Approximate values from a learned model for possibly hypothetical materials:

Formula, Symmetry, Method, Remark, Result
monoclinic TiNbYO₆, "P2₁, #4", "ML-r2SCAN, with HSE06's ε∞", -, static dielectric constant 36.0
rhombohedral Sr₆La₂Cu₄Ni₃Pd, "R3̄m, #166", ML-DFT (r2SCAN), -, plasma energy 2.47 eV
orthorhombic Rh₂Sn, "Pnma, #62", ML-DFT (r2SCAN), -, formation enthalpy -0.38 eV atom⁻¹
"β-Ga₂O₃/β-AlGa₀.₇₅In₀.₂₅O₃ interface, strained to β-AlIn₀.₅Ga₀.₅O₃ (010)", -, an ML model of a dielectric-dependent hybrid+SOC, this method failed a lab check, valence band lineup (β-Ga₂O₃ measured from β-AlIn₀.₂₅Ga₀.₇₅O₃) 0.10 eV